## Ir7As2 (P-3m1, no. 164), (0001)-oriented surface
ML-RPBE results
energy of hydrogen adsorption with the revised Perdew–Burke–Ernzerhof (RPBE) functional: -0.3 eV

## BaMgO2 (Cmcm, no. 63), (010)-oriented surface
ML-RPBE results
energy of hydrogen adsorption with the revised Perdew–Burke–Ernzerhof (RPBE) functional: 0.4 eV

## BaV2O6 (C222, no. 21), (021)-oriented surface
an ML model of the study of adsorption in HSE06+D4 (starting from r2SCAN's structures) results
energy of adsorption of CH3 from the D4-corrected HSE06 hybrid functional: 0.8 eV

## CaCdSi (F-43m), (100) surface
ML-RPBE results
energy of chlorine adsorption with the revised Perdew–Burke–Ernzerhof (RPBE) functional: -1.9 eV

## Y6Ge4SiTe (Pmmn), (201) surface
ML-r²SCAN results
E_ads(O) from r2SCAN: -2.0 eV

## Cr2Os6C (P-3m1, no. 164), (10-12)-oriented surface
an ML model of the study of adsorption in HSE06+D4 (starting from r2SCAN's structures) results
E_ads(H) from HSE06+D4: -1.0 eV

## YPd4Si2 (P42/mnm, no. 136), (112)-oriented surface
an ML model of the study of adsorption in HSE06 (starting from r2SCAN's structures) results
E_ads of CO (HSE06): -1.3 eV

## TiSnRu14O32 (Immm), (100) surface
ML-r²SCAN results
E_ads(O) from r2SCAN: 1.7 eV

## MnCoAgGe (F-43m), (110) surface
an ML model of the study of adsorption in HSE06 (starting from r2SCAN's structures) results
E_ads of OH (HSE06): -0.3 eV

## Tb5Zn4Ru (P4/mmm), (101) surface
an ML model of the study of adsorption in HSE06 (starting from r2SCAN+rVV10's structures) results
E_ads of CO (HSE06): -2.4 eV

## W9Au6Si16 (I4/mmm), (100) surface
an ML model of the study of adsorption in HSE06+D4 (starting from r2SCAN's structures) results
energy of adsorption of NH3 from the D4-corrected HSE06 hybrid functional: -1.3 eV

## Hf2TiN4 (I-42d, no. 122), (110)-oriented surface
an ML model of the study of adsorption in HSE06 (starting from r2SCAN's structures) results
HSE06 adsorption energy of O: 0.5 eV

## U2Re3Si5 (P4/mnc, no. 128), (101)-oriented surface
ML-r²SCAN results
E_ads of CO (r2SCAN): -2.3 eV

## Ca7Ga16Si3Ge2 (P3m1, no. 156), (0001)-oriented surface
ML-RPBE results
energy of carbon adsorption with the revised Perdew–Burke–Ernzerhof (RPBE) functional: 3.3 eV

## ZrCuAl (Amm2, no. 38), (031)-oriented surface
ML-r²SCAN results
E_ads(H) from r2SCAN: -1.0 eV

## RhPt3 (Pm-3m, no. 221), (111)-oriented surface
ML-r²SCAN results
E_ads(H) from r2SCAN: -0.6 eV